Estimated by a model fitted to DFT

Within ML-estimated DFT-HSE06, the Se_P-Ga_P complex in InP (indium phosphide) is found to have a binding energy of the complex (neutral defects, isolated defects minus complex) of 0.92 eV.
Within estimated DFT-HSE06, Ge on Si's site next to interstitial Ni in diamond cubic Si (space group Fd-3m) is found to have a binding energy of the complex (EF at the VBM, isolated defects minus complex) of -0.07 eV.
F on O's site next to interstitial N in theta-Al2O3 (space group C2/m) was studied in surrogate DFT-HSE06, where its binding energy of the complex (F_O^+ + N_i^+ ⇌ (F_O-N_i)^2+, isolated defects minus complex) equals -0.54 eV.
P on Ge's site next to Pt on Ge's site in zinc-blende SiGe (space group F-43m) (an ordered alloy) was studied in ML-estimated DFT-HSE06 (remark: shallow levels aren't counted), where its (0/−) CTL above the VBM equals 0.75 eV.
Within estimated DFT-HSE06, C on Zr's site next to Ge on Zr's site in monoclinic ZrO2 (space group P21/c) is found to have a binding energy of the complex (C_Zr^+ + Ge_Zr^0 ⇌ (C_Zr-Ge_Zr)^+, isolated defects minus complex) of 0.86 eV.
The Na_Si-Mn_Si complex in sinoite (Si2N2O) was studied in ML-predicted DFT-HSE06, where its binding energy of the complex (Mn_Si^0 + Na_Si^0 ⇌ (Mn_Si-Na_Si)^0, isolated defects minus complex) equals 1.54 eV.
Within surrogate DFT-HSE06, the H_i-F_N complex in hexagonal BN (remark: shallow levels aren't counted) is found to have a (+/0) CTL above the VBM of 4.21 eV.
The Ta_In-Re_In complex in InGaZnO4 (indium gallium zinc oxide) (space group P2/m) (alloy in an ordered configuration) was studied in ML-estimated DFT-HSE06, where its binding energy of the complex (EF at the VBM, isolated defects minus complex) equals -2.59 eV.
Ni diffusing interstitially in Ga2O3 (gallium oxide) (space group C2/m) (β-phase, q = 0) was studied in ML-predicted DFT-r2SCAN, where its migration barrier equals 0.36 eV.
Fe on Ge's site next to interstitial Li in alpha-quartz GeO2 (space group P3121) was studied in surrogate DFT-HSE06, where its binding energy of the complex (Fe_Ge^0 + Li_i^+ ⇌ (Fe_Ge-Li_i)^+, isolated defects minus complex) equals 0.17 eV.
Ba on Zr's site next to Y on Hf's site in HfZrO4 (space group Pc) (an ordered alloy) was studied in estimated DFT-HSE06 (remark: shallow levels aren't counted), where its (0/−) CTL above the VBM equals 0.87 eV.
The Nb_W-F_S complex in 2H-WS2 was studied in ML-DFT-HSE06, where its binding energy of the complex (F_S^+ + Nb_W^- ⇌ (F_S-Nb_W)^0, isolated defects minus complex) equals 0.92 eV.
The Si_Mo-Cu_Mo complex in 2H-MoS2 was studied in ML-estimated DFT-HSE06 (remark: shallow levels aren't counted), where its (2−/3−) CTL above the VBM equals 1.16 eV.
The Mg_Sn-Ca_Sn complex in cassiterite (SnO2) was studied in ML-DFT-HSE06, where its binding energy of the complex (EF at the VBM, isolated defects minus complex) equals 1.24 eV.
The Re_Cu-Ca_Cu complex in Cu2O (copper oxide) (space group Pn-3m) was studied in estimated DFT-HSE06, where its binding energy of the complex (Ca_Cu^+ + Re_Cu^+ ⇌ (Ca_Cu-Re_Cu)^2+, isolated defects minus complex) equals -0.19 eV.
Cd diffusing interstitially in C (space group Fd-3m) (diamond-cubic, q = 0) was studied in surrogate DFT-r2SCAN, where its migration barrier equals 1.88 eV.